# Properties predicted by machine learning (not calculations)

We ran ML-HSE06 + SOC on the interface of In₀.₂₅Al₀.₇₅As₀.₁₂₅P₀.₈₇₅ with Si, coherently strained to (110)-oriented Ge (remark: this method failed a lab check) and found that its CBO (Si − In₀.₂₅Al₀.₇₅As₀.₁₂₅P₀.₈₇₅) is -0.4 eV.